Surrogate-model predictions for real and hypothetical materials.

With ML-r²SCAN+rVV10, we obtain for the cubic HoAs(100)/orthorhombic AlInN2(010) [wurtzite (10-10)] interface (remark: this method failed a lab check) a work of separation of 1.38 J/m². With ML-r²SCAN+rVV10, we obtain for the cubic RuS2(100)/orthorhombic SrHfO3(010) interface (remark: this method failed a lab check) a work of separation of 1.06 J/m².